Machine-learning estimates, not calculations

Fm-3m Ca(111) on Pnnm InS(010) by surrogate r2SCAN+rVV10 (remark: this method failed a lab check: work of separation) -> work of separation 2.45 J m⁻²
NiGe(101) covered by Mg(10$\bar{1}$0) by surrogate r2SCAN+rVV10 -> work of separation 2.17 J m⁻²
CuGaO$_{2}$(01$\bar{1}$2) covered by Ba$_{2}$ZnO$_{3}$(001) by surrogate r2SCAN+rVV10 -> work of separation 1.23 J m⁻²
P63/mmc MnSb(10-11) on I-42d AgGaSe2(110) by surrogate r2SCAN+rVV10 (remark: this method failed a lab check: work of separation) -> work of separation 0.96 J m⁻²